Estimates for ideal, clean interfaces

Within ML-predicted r2SCAN+rVV10, the Si2N2O(110) (sinoite structure)–Sb(0001) interface (remark: this method failed its lab check) is found to have an interface separation energy of 0.65 J/m^2.
Within ML-predicted r2SCAN+rVV10, Cmcm ZrGe2(010) on Pm-3m RuAl(110) is found to have a work of separation per unit area of 3.72 J/m^2.